# Predictions of a model fitted to DFT for known or invented materials (not calculations)

Pm-3m TiIr3(110) on Fm-3m PtSn2(111) was studied in ML-r²SCAN+rVV10 (remark: this method failed a lab check), where its work of separation equals 3.0 J/m^2.
Within ML-r²SCAN+rVV10, Pm-3m ScAl3(100)/Fm-3m Cu(110), fit 4 (remark: this method failed a lab check) is found to have a work of separation of 3.1 J/m^2.
Within ML-r²SCAN+rVV10, P-31m SrSb2O6(11-20) on Fm-3m Co(100), fit 4 (remark: this method failed a lab check) is found to have a work of separation of 2.3 J/m^2.
P63mc ZnO(10-10) on P3121 GeO2(10-10) was studied in ML-r²SCAN+rVV10 (remark: this method failed a lab check), where its work of separation equals 2.5 J/m^2.